Machine-learning estimates for possibly hypothetical materials (not simulated directly):

According to ML-r²SCAN, IrFe3Sb (Cmcm) has an estimated band-gap energy of 0.00 eV.

According to ML-r²SCAN, Co2CdO2(SeO4) (P-1) has an estimated band-gap energy of 1.22 eV.